Estimated by a model fitted to DFT

* zincblende boron nitride (space group F-43m), interstitial Co diffusion, q = +1: surrogate HSE06 migration barrier 1.63 eV
* AlAs (space group F-43m), Ni migration by the interstitial mechanism, zinc-blende, charge +1: ML-estimated r²SCAN migration barrier 0.32 eV
* SiC (space group F-43m), Co migration by the interstitial mechanism, 3C, charge +3: ML-r²SCAN migration barrier 3.4 eV
* zircon-type ZrSiO4 (space group I4_1/amd), interstitial C diffusion, q = -2: surrogate r²SCAN migration barrier 1.29 eV
* gallium monophosphide, diffusion of P-site I via P vacancies, q = +3: ML-estimated HSE06 migration barrier 2.86 eV
* GaN (space group P63mc), Re migration by the vacancy mechanism, wurtzite, on Ga's site, paired with a vacancy of Ga, charge +1: estimated HSE06 migration barrier 3.07 eV
* α-quartz silicon(IV) oxide (space group P3_221), interstitial Ga diffusion, q = -1: estimated r²SCAN migration barrier 0.7 eV
* hexagonal lanthanum(III) oxide (space group P-3m1), interstitial Zr diffusion, q = +4: estimated r²SCAN migration barrier 1.83 eV